ML-LDA predicts that RaBa3Se4 in Pm-3m has a formation energy per atom of -2.2 eV atom⁻¹. ML-r2SCAN+rVV10 predicts that the NbS2/1L-ZrNCl contact has a rigid work of separation of 0.2 J/m2. ML-LDA predicts that the MoP2WO11(001) surface in P21/m, no. 11 has an IP of 8.9 eV. ML-r²SCAN gives the (201) surface of BaLaNiPd in Pmmn a vacuum work function of 2.4 eV. ML-r²SCAN predicts that a Ni2In/diamond (001) stack has an interfacial energy γ of 3.7 J/m2. ML-r²SCAN gives Ba4Sr4YbSnBi2 in I4mm, no. 107 a shear modulus G of 14 GPa. ML-r2SCAN+rVV10 gives tetragonal La2O2Te (103) grown on trigonal GeO2 (10-10) (remark: this method failed a lab check) a work of separation of 1.9 J/m2. ML-HSE06 gives As2O5 in Pnn2, no. 34 an estimated band gap Eg of 3.5 eV.